Estimates from a network trained on simulations for possibly hypothetical materials (not simulated directly):

[ML-DFT (r2SCAN)] La2PIr3Ga4 (space group P2/m): N(EF) with SOC = 0.499 per eV per atom
[ML-DFT (r2SCAN)] Y3Tb3Ir2Pt (space group P-62m): N(EF) with SOC = 0.90 per eV per atom
[ML-r2SCAN+rVV10] La6Ir2SnSe3 (space group C2/m): N(EF) with SOC = 0.499 per eV per atom
[ML-DFT (r2SCAN)] Ni2PdPt2 (space group C2/m): N(EF) with SOC = 0.98 per eV per atom
[ML-DFT (r2SCAN)] Sr2Rh2Ge (space group C2/c): N(EF) with SOC = 0.494 per eV per atom
[ML-DFT (r2SCAN)] Ge4As3P3Pb2 (space group C2/m): N(EF) with SOC = 0.094 per eV per atom
[ML-r2SCAN+rVV10] Ba2Tc2SnSi (space group P4mm): N(EF) with SOC = 0.476 per eV per atom
[ML-DFT (r2SCAN)] Rh2CuCa4 (space group R-3m): N(EF) with SOC = 0.414 per eV per atom